Zr-Sc-V-Cr compound Zr8Sc4V3Cr9 (P4/mbm) by ML-r2SCAN -> spin polarization at the Fermi level -6 %
amorphous Al41Si33Sc16Hf10 oxynitride with 23% N by ML-r²SCAN with HSE06's shift (remark: a learned potential made the glass; this method failed a lab check) -> index of refraction (n) for 633 nm light 1.855